Neural-network predictions for known or invented materials

Compound & Symmetry & Functional & Remark & Result \\
\hline
Tb2FeO4 & Cmce & ML-r²SCAN+U & 4f moments left out & magnetisation 0.00 T \\
c-BN(001) with a PtGe overlayer & - & ML-r²SCAN with HSE06 band edges & this method failed a lab check & hole barrier 2.6 eV \\
Cr4Pt5Si & P4/mmm, no. 123 & ML-DFT (r2SCAN) & - & log moment slope with log volume 0.8 \\
Hf2TeO6 & P21/c & ML-r²SCAN+rVV10 & - & cohesive energy 6.5 eV/atom \\
Si(110) with a Be4B overlayer, with interfacial H & - & ML-r²SCAN with HSE06 band edges & this method failed a lab check & hole barrier 0.7 eV \\
Li2SbAsO6 & R3, no. 146 & ML-r²SCAN+SOC & - & conduction spin splitting coefficient α 0.055 eV Å \\
Y10Te6S9 & P2/c, no. 13 & ML-r²SCAN+rVV10 and r²SCAN & - & strongest infrared line's intensity 1925 km/mol \\
Pd9C2O4 & P-3c1, no. 165 & ML-DFT (r2SCAN) & - & interband ε2 (1.5 eV) 17 \\